Read every value below as a machine-learned estimate of what the stated method would give, not as a calculation or measurement. Some random noise has been added.

As for an extra Na atom between lattice sites in the interfacial region of Pt3Si/SiGe(001) (remark: an idealized interface), the energy of segregation (dopant at the optimal interface site minus dopant in the semiconductor) with ML-r2SCAN comes out at -1.06 eV.
If you need the minimum segregation energy (interface minus semiconductor interior, at the most favourable site) for the Pd_i defect at the Si(001) face beneath a layer of Ti (remark: an idealized interface), ML-r2SCAN gives -2.08 eV.
Based on ML-r2SCAN, the segregation energy per dopant atom for an extra Ti atom between lattice sites at an interface site in the amorphous Zr0.9Al0.1O1.95/Si(001) stack (remark: an idealized interface; a learned potential made the glass) is estimated at about -0.29 eV.
Our ML-r2SCAN estimate of the segregation energy (final minus initial energy as the dopant leaves the semiconductor interior for the best interface site) for substitutional C on the Si site at the interface between PtSn (relaxed from COD 1539840) and Si(111) (remark: an idealized interface) is -0.40 eV.
In ML-r2SCAN, the best-site segregation energy (interface minus semiconductor interior) associated with the ScNiGa2/Si(001) interface with a single W interstitial (remark: an idealized interface) is about -2.2 eV.
With the ML-r2SCAN functional, the segregation energy (negative when the best interface site is more stable than a site inside the semiconductor) for interstitial Ru in the interfacial region of Os/Si(111) (remark: an idealized interface) works out to about -2.3 eV.
